These calculated values have been blurred a little, so none is exact.

As for a WTeSe/GaS van der Waals heterostructure (remark: this method failed a lab check: barrier for holes), the valence band offset of GaS with respect to WTeSe with approximate r²SCAN+rVV10 with HSE06 band edges comes out at about -1.58 eV.
We consider a BiOCl/MoS2 van der Waals heterostructure (remark: this method failed a lab check: barrier for holes), for which the approximate r²SCAN+rVV10 with HSE06 band edges valence band offset of MoS2 with respect to BiOCl is 2.23 eV.
We consider SnS2 on phosphorene (remark: unreliable, as it has next to no gap; this method failed a lab check: barrier for holes), for which the approximate r²SCAN+rVV10 with HSE06 band edges valence band offset of phosphorene with respect to SnS2 is 1.58 eV.
Going by approximate r²SCAN+rVV10 with HSE06 band edges, the valence band offset of GeH with respect to InSe for an InSe/GeH van der Waals heterostructure (remark: this method failed a lab check: barrier for holes) should be 1.66 eV.
